Calculated results with some random noise added

Task: estimate the approximate r2SCAN result for migration of the Cl interstitial in stannic oxide (SnO2) (space group P42/mnm, tetragonal) (rutile, 1+ charge state).
Answer: energy barrier for migration along [0 0 1] 0.71 eV

Task: estimate the approximate HSE06 result for S migration by the vacancy mechanism in Si3N4 (space group P63/m) (β-phase, on N's site, paired with a vacancy of N, charge +2).
Answer: migration barrier in all three dimensions 5.28 eV